# Output of a DFT surrogate for known or invented materials (not first-principles results)

CuCo5Ga4 (P4/mmm) | ML-r²SCAN | absorptive part of the interband relative permittivity at 1.5 eV 23.4
trigonal Zn₄Ga₇As (P-3m1) | ML-r²SCAN | absorptive part of the interband relative permittivity at 1.5 eV 43.2
tetragonal ZnTiNiIn (P4mm) | ML-r²SCAN | absorptive part of the interband relative permittivity at 1.5 eV 21.2
Sc3GaB4 (Pmmm) | ML-r²SCAN | absorptive part of the interband relative permittivity at 1.5 eV 14.0
triclinic TaSn₄BIrRh₈ (P1) | ML-r²SCAN | absorptive part of the interband relative permittivity at 1.5 eV 30.3
orthorhombic Yb₅MgPd₆ (Immm) | ML-r²SCAN | absorptive part of the interband relative permittivity at 1.5 eV 19.7
orthorhombic CaPd₂In₅ (Immm) | ML-r²SCAN | absorptive part of the interband relative permittivity at 1.5 eV 36.8
tetragonal Sc₂Ti₂BiAs (I4mm) | ML-r²SCAN | absorptive part of the interband relative permittivity at 1.5 eV 19.4
MgZrPt (Pnma) | ML-r²SCAN | absorptive part of the interband relative permittivity at 1.5 eV 21.5
Ni5Si (P4/mmm) | ML-r²SCAN | absorptive part of the interband relative permittivity at 1.5 eV 30.5
tetragonal CaNiSbO (P4/nmm) | ML-r2SCAN+rVV10 | absorptive part of the interband relative permittivity at 1.5 eV 4.42
orthorhombic Mg₃V₁₆Cu₃Au₂ (Pnma) | ML-r²SCAN | absorptive part of the interband relative permittivity at 1.5 eV 35.4
rhombohedral Zr₄PdAgAl₂ (R-3m) | ML-r²SCAN | absorptive part of the interband relative permittivity at 1.5 eV 24.2
La3In11Ni9Pd3 (Cmmm) | ML-r²SCAN | absorptive part of the interband relative permittivity at 1.5 eV 19.6
orthorhombic Ba₄ZnGa₃ (Pmm2) | ML-r²SCAN | absorptive part of the interband relative permittivity at 1.5 eV 15.1
monoclinic Mn₅Al₁₂NiSn (Pm) | ML-r²SCAN | absorptive part of the interband relative permittivity at 1.5 eV 29.7
Cu15Sb4 (I-43d) | ML-r²SCAN | absorptive part of the interband relative permittivity at 1.5 eV 32.2
cubic LiHf₇Fe₇Co₁₄Ag₃ (Fm-3m) | ML-r²SCAN | absorptive part of the interband relative permittivity at 1.5 eV 28.4
LaVMo4 (P4/mmm) | ML-r²SCAN | absorptive part of the interband relative permittivity at 1.5 eV 40.7
Pd3Ag2Al (Cmmm) | ML-r²SCAN | absorptive part of the interband relative permittivity at 1.5 eV 18.6
orthorhombic YCu₂ZnGa (Imm2) | ML-r²SCAN | absorptive part of the interband relative permittivity at 1.5 eV 14.7
monoclinic Li₂Zn₁₁Cu₆BPt₂ (P2/m) | ML-r²SCAN | absorptive part of the interband relative permittivity at 1.5 eV 21.4
tetragonal CuTiIrIn (P4mm) | ML-r²SCAN | absorptive part of the interband relative permittivity at 1.5 eV 27.7
orthorhombic Zr₈Ta₃Mn₃Ni₈ (Amm2) | ML-r²SCAN | absorptive part of the interband relative permittivity at 1.5 eV 33.1
W3MgC2 (P63/mmc) | ML-r²SCAN | absorptive part of the interband relative permittivity at 1.5 eV 24.2
HfNaGe2Sn2 (P4mm) | ML-r²SCAN | absorptive part of the interband relative permittivity at 1.5 eV 23.5
AcNi2SnS (Cmcm) | ML-r²SCAN | absorptive part of the interband relative permittivity at 1.5 eV 16.2
NbCuGa2 (P4/mmm) | ML-r²SCAN | absorptive part of the interband relative permittivity at 1.5 eV 14.2
Ba3Rh4In2 (C2/m) | ML-r²SCAN | absorptive part of the interband relative permittivity at 1.5 eV 20.0
Cu2Ga6In (C2/m) | ML-r²SCAN | absorptive part of the interband relative permittivity at 1.5 eV 48.2
tetragonal Cd₂Ti (I4/mmm) | ML-r²SCAN | absorptive part of the interband relative permittivity at 1.5 eV 29.5
monoclinic BaHf₂Mg₂Al₆Ni₈ (Pc) | ML-r²SCAN | absorptive part of the interband relative permittivity at 1.5 eV 21.8